crystal; symmetry; case; functional; remark; result
nickel monoaluminide (110)/N-terminated tungsten carbide-type tantalum nitride (0001) interface; -; -; ML-r2SCAN+rVV10; this method failed a lab check; separation work 3.75 J/m²
AgP3Pt2Sb6; R-3m, rhombohedral; (0001) surface; ML-DFT (r2SCAN); -; surface energy 0.44 J/m²
P6Sb4Se18; P21/c, monoclinic; chlorine incorporated on the selenium sublattice, in the growth limit that most favours this defect; ML-r2SCAN+rVV10 with HSE06 band edges; further charges may be stable; formation energy (E_F = E_g/2) 0.75 eV
BaYCoS6 (barium yttrium cobalt sulfide); P-31c, trigonal; -; ML-hybrid DFT (HSE06); -; estimated E_g 1.27 eV